Surrogate-model predictions

surrogate HSE06 predicts that a nearest-neighbor pair of an extra, interstitial Na atom and a Zr atom occupying a Ga site in beta-Ga2O3 in C2/m has a reaction energy gain for Zr_Ga(+1) + Na_i(+1) → Zr_Ga–Na_i(+2) of -0.34 eV.

estimated HSE06 predicts that C at a site normally held by Hf and Mn at a site normally held by Hf on neighbouring sites in m-HfO2 has a fixed-charge binding energy (q = +3) of 0.58 eV.

ML-estimated HSE06 predicts that the Ge_C-Te_C pair in C in Fd-3m (remark: shallow levels aren't counted) has a +2/+1 charge-state transition energy above the VBM of 2.67 eV.

surrogate HSE06 predicts that a chlorine interstitial next to a H_i interstitial in 4H-SiC in P63mc has a binding energy (positive if they attract) (Cl_i(+1) + H_i(+1) → Cl_i–H_i(+2)) of 0.27 eV.

ML-estimated HSE06 predicts that the Al-on-Ga substitution as a nearest neighbour of one Cl atom in an interstitial position in wurtzite GaN (remark: shallow levels aren't counted) has a ε(0/-1) above the valence band maximum of 2.53 eV.

ML-estimated HSE06 predicts that Ge occupying one Al site next to Be substituting for Al in α-Al2O3 in R-3c has a neutral binding energy of 5.48 eV.

ML-estimated HSE06 gives a nearest-neighbor pair of a Li atom at an interstitial site and Zn at a Ge site in alpha-quartz GeO2 (remark: shallow levels aren't counted) a 0/-1 charge-state transition energy above the VBM of 1.63 eV.

ML-estimated HSE06 predicts that Ni at an interstitial site adjacent to vanadium at an interstitial site in Si-I has a pairing energy (positive = bound) for Ni_i^{0} + vanadium_i^{2+} → (Ni_i–vanadium_i)^{2+} of 0.19 eV.